Machine-learning estimates, not calculations

Calculations on a pair made of W replacing Hf and Ta replacing Hf (W_Hf–Ta_Hf) in ferroelectric orthorhombic HfO2 with ML-predicted HSE06 yield a binding energy Eb ((Ta_Hf-W_Hf)′′′ formed from Ta_Hf^{×} + W_Hf′′′, positive if bound) of 0.6 eV.
Calculations on a pair made of a Cl interstitial and Pt replacing C (Cl_i–Pt_C) in 4H-SiC (P63mc, No. 186) with ML-estimated HSE06 yield a binding energy Eb (neutral defects, positive if bound) of 2.47 eV.
Calculations on a pair made of a missing Al atom and Fe replacing Al (v_Al–Fe_Al) in α-Al2O3 (R-3c, No. 167) with ML-predicted HSE06 (remark: shallow levels aren't counted) yield a (+2/+3) triple donor level above the valence band of 0.09 eV.
Calculations on a pair made of Zr replacing Al and Fe replacing Al (Zr_Al–Fe_Al) in AlN with ML-HSE06 yield a binding energy Eb (Fermi energy at mid-gap, positive if bound) of 0.29 eV.
Calculations on W migration by the interstitial mechanism in Ga2O3 (C2/m) (β-phase, charge +2) with estimated r²SCAN yield a migration barrier of 1.28 eV.
With ML-estimated HSE06, we obtain for a pair made of Sn replacing Zr and Si replacing Zr (Sn_Zr–Si_Zr) in m-ZrO2 (remark: shallow levels aren't counted) a (0/+1) donor level above the valence band of 0.76 eV.